# Approximate values from a learned model for known or invented materials

Calculations on lanthanum indium gallium oxide (La₃In₂GaO₁₂) (space group C2/c, No. 15) with ML-r2SCAN+U shifted to the HSE06 gap yield a refractive index at long wavelengths of 1.94.
With ML-r2SCAN+rVV10 shifted to the HSE06 gap, we obtain for actinium iridium bromide (Ac₆IrBr₁₀) (space group P1̄, No. 2) a refractive index at long wavelengths of 2.59.